Approximate values from a learned model for possibly hypothetical materials

Compound  Symmetry  Case  Method  Remark  Result
SrLi₂Se₂  P2, No. 3  -  ML-r2SCAN and r2SCAN+rVV10  -  ε_∞ 4.5
Li₂Sn(OH)₆  P2₁/c, No. 14  (100) slab  ML-r2SCAN+rVV10  -  surface energy per unit area 0.4 J m-2
cubic SrO(100)/cubic BeSe(110) heterojunction  -  -  ML-r2SCAN+rVV10 with HSE06 band edges  -  valence-band offset (SrO minus BeSe) 1.4 eV
bilayer GeF₄  -  -  ML-r2SCAN+rVV10  this method failed a lab check  ideal work of separation 0.32 J m-2
Na2ZrMoO6  P-1  -  ML-TASK  -  estimated energy gap 3.1 eV
bilayer Ta2AgSe4  -  -  ML-r2SCAN+rVV10  this method failed a lab check  ideal work of separation 0.40 J m-2
BaSi/In₂AsP(001) Schottky contact  -  -  ML-r2SCAN with HSE06 band edges  this method failed a lab check  Schottky barrier height for electrons -0.3 eV
RaCa3Cr2O10  Pm  -  ML-r2SCAN  -  static dielectric constant 10